Q: What does ML-r2SCAN give for ZnGa₂SiN₄ (Pmn2₁)?
A: The electron effective mass is 0.258 m_e.

Task: estimate the ML-r2SCAN+rVV10 result for BaAl₂GeO₆ (C2/c).
Answer: electron effective mass 0.46 m_e